# ML estimates for materials that may not exist (not simulated directly)

Crystal  Symmetry  Functional  Shear modulus [GPa]
ErGe3S4  Pm-3n, #223  ML-r2SCAN  21.8
Al3LaGe4CN8  Cmc2_1, #36  ML-r2SCAN  103
Sn5Ru8Ta3  C2/m, #12  ML-r2SCAN  94
Ca5P4  Cmce, #64  ML-r2SCAN+D4  33.7
Mg5Sc3B2C24  P31m  ML-r2SCAN  86
BiAl2Pd3Ir  P4/nmm, #129  ML-r2SCAN  40.8
PdRhP  Cm, #8  ML-r2SCAN  53
Fe17Ga6Y4Ge5  P-4m2, #115  ML-r2SCAN  53
AuNb15Te16  R3m  ML-r2SCAN+rVV10  38.4
Ca3Zn4Cu28B21H16  R-3m  ML-r2SCAN  66
Ru5BiGa3Al3  Cmmm, #65  ML-r2SCAN  77
Bi3Ga2AlCs2S10  Pmc2_1, #26  ML-r2SCAN+rVV10  16.9
Ni5IrGe2  Pbam  ML-r2SCAN  92
V3Zn2Ca3O12  I4_1/acd, #142  ML-r2SCAN+U  51
tetragonal Cr5Si3  -  ML-r2SCAN  118
Pt4La2AsP3  P-4m2, #115  ML-r2SCAN  44.8